Machine-learning estimates (not simulated directly).

With ML-r2SCAN meta-GGA, we obtain for GaHg2Pt3 (space group No. 191) an estimated bandgap of 0.00 eV. With ML-r2SCAN meta-GGA, we obtain for AlBe2TaN2 (space group No. 166) an estimated bandgap of 0.00 eV. With ML-r2SCAN+rVV10, we obtain for the Zr2Ni(101) (I4/mcm)/Ti2AlC(0001) (P6_3/mmc) interface (remark: this method failed a lab check) an ideal work of separation of 3.82 J m⁻². Calculations on HfBiSbO6 (space group No. 149) with ML-HSE06 hybrid DFT yield a static dielectric constant ε0 of 33.5. Calculations on the (111) surface plane of ZnSiN2 (zinc silicon nitride) (space group No. 26) with ML-r2SCAN meta-GGA yield a surface energy of 2.21 J m⁻². With ML-r2SCAN+rVV10, we obtain for the Sm(0001) (P6_3/mmc)/Cu2HgGeS4(110) (I-42m) interface (remark: this method failed a lab check) an ideal work of separation of 3.27 J m⁻². Calculations on ScCoCsSe3 (space group No. 63) with ML-r2SCAN+rVV10 yield a formation energy from the elements of -1.38 eV/atom. With ML-HSE06 + SOC, we obtain for the Hg0.0625Zn0.375Cd0.5625S0.1875Se0.8125/Ga0.375In0.625As heterojunction (substrate: InP(001)) (remark: this method failed a lab check) a conduction band offset (second layer relative to the first layer) of -0.20 eV. With ML-r2SCAN+rVV10 with HSE06 band edges, we obtain for PdCoO2(01-12) (R-3m)/BaSi2O5(100) (Pnma) (remark: this method failed a lab check) an n-type barrier height of 4.60 eV. Calculations on Sr2ZrPdO6 (space group F-43m) with ML-HSE06 hybrid DFT yield an estimated bandgap of 2.95 eV. Calculations on interstitial Cl in ZnInAsSe (space group R3m) with an ML model of the study of a defect (r2SCAN+rVV10, against HSE06's band edges) (remark: further charges may be stable) yield a ΔEf of the defect at midgap under optimal growth conditions for its formation of 2.31 eV. With ML-r2SCAN+rVV10, we obtain for the CaCN2(01-12) (R-3m)/Bi12GeO20(110) (I23) interface (remark: this method failed a lab check) an ideal work of separation of 0.67 J m⁻². Calculations on a neutral tellurium-site vacancy in Rb6TeSF16 (space group No. 121) (under tellurium-rich conditions) with ML-r2SCAN meta-GGA yield a defect formation energy of 6.50 eV. Calculations on the (111) surface of Tl2TeBr6 (space group Fm-3m) with ML-r2SCAN+rVV10 yield an IP of 6.62 eV. Calculations on amorphous As40In11Te49 with ML-r2SCAN meta-GGA (remark: a learned potential made the glass) yield a static relative permittivity εr of 23.4. With ML-r2SCAN with HSE06 band edges, we obtain for a ZrGa2 contact on Si(100) (remark: this method failed a lab check) an n-type barrier height of 0.23 eV. Calculations on Ge3O3N2 (space group No. 36) with ML-r2SCAN meta-GGA yield a CBM effective mass of 0.35 m0. Calculations on an ErZn12 contact on GaN(000-1) with ML-r2SCAN meta-GGA yield an interface energy E_int of 1.24 J m⁻². Calculations on Rh3Zr2Si (space group No. 194) with ML-DFT (PBEsol) yield a bulk modulus of 215 GPa. Calculations on AlGaCdSiAs4 (space group No. 113) with ML-r2SCANh (remark: without LO-TO splitting) yield an ω_max(Γ) of 409 cm-1. Calculations on Y3Ge4(001) (Cmcm)/MnTe(0001) (P6_3/mmc) with ML-r2SCAN+rVV10 with HSE06 band edges (remark: this method failed a lab check) yield an n-type barrier height of 0.72 eV. Calculations on Cu2ZnGeS4(001) (I-42m)/MgBe2N2(0001) (P-3m1) with ML-r2SCAN+rVV10 with HSE06 band edges yield a valence band offset (film relative to the substrate) of 0.39 eV. With ML-r2SCAN+rVV10, we obtain for amorphous Ba64Ta36 oxide (remark: a learned potential made the glass) a ρ of 6.26 g/cm3. Calculations on non-crystalline SiN1.273 (mass density 2.558 g cm⁻³) with ML-r2SCAN+rVV10 (remark: a learned potential made the glass) yield a modulus of elasticity of 236 GPa. With ML-r2SCAN+rVV10, we obtain for ordered NaMg1.2Hg0.8AlSe4 (space group No. 13) a formation energy from the elements of -1.09 eV/atom. With ML-r2SCAN+U and HSE06, we obtain for EuMn2Te2PbO12 (space group No. 62) an electronic contribution to the dielectric constant of 4.93. Calculations on ZnCoMn2 (space group No. 123) with ML-r2SCAN meta-GGA yield a formation energy from the elements of -0.13 eV/atom. Calculations on C26H26F2O2Ti (space group No. 5) with ML-r2SCAN+rVV10 yield a hole effective mass of 13.1 m0. Calculations on CrP2 on 6H-SiC(000-1) with ML-r2SCAN with HSE06 band edges (remark: this method failed a lab check) yield an n-type barrier height of 1.09 eV. Calculations on Gd2CBr (space group No. 194) with ML-r2SCAN meta-GGA yield an intraband plasma frequency of 2.43 eV. Calculations on a calcium substitutional on gallium in GaN (gallium(III) nitride) (space group No. 186) with ML-HSE06 hybrid DFT (remark: further charges may be stable) yield a trap level Et − Ev (0/−) of 0.48 eV. With ML-r2SCAN+rVV10 with HSE06 band edges, we obtain for TiN(001) on Sr-ended SrHfO3(010) (orthorhombic perovskite structure) an n-type barrier height of 1.14 eV.